Estimates, from a fitted model

Table. ML-estimated melting point [kelvins].
LiAlCdTe3 | 1000
PdSiV | 1700
ZrCd22 | 710
TeCl2 | 480
Al4C | 1500
Eu2H3I | 1100
OBr | 270
In2Ho | 1500
Ca2TeO5 | 2000
BaCd3Bi3F17 | 940
Cs2PdPtCl6 | 760
Cs11Tl6RuI32 | 670
AuHg (Pm-3m) | 720
K2Bi3Cl11 | 650
AgI5Sn2 | 590
Rb3SiTe3 | 920
Sm2NiPdAu5F27 | 650
CuLa6Mo6 | 1200
SmOF | 2500
CaBi | 1300
ScInO3 (R-3c, #167) | 2400
K7Zn4Cl15 | 700
LaCdHO3 | 1400
Ag3BiS3 (R3c, #161) | 830